Surrogate-model predictions

We ran ML-HSE06 on one B atom in place of a host In atom paired with an interstitial F atom at nearest-neighbour distance in bixbyite In2O3 (remark: shallow levels aren't counted) and found that its location of ε(+1/0) above the valence band edge is 0.65 eV. When the H_Si-V_Si pair in CoSi2 (fluorite-type) is calculated with surrogate r2SCAN, the migration barrier is 1.15 eV. We ran ML-predicted HSE06 on As on the N sublattice immediately neighbouring a single Fe interstitial in 2H-AlN (remark: shallow levels aren't counted) and found that its location of ε(+2/+1) above the valence band edge is 1.61 eV. We ran ML-predicted HSE06 on C replacing a Hf atom paired with S on the O site in monoclinic HfO2 (P21/c) and found that its binding energy of the pair in charge state -4 is 2.23 eV.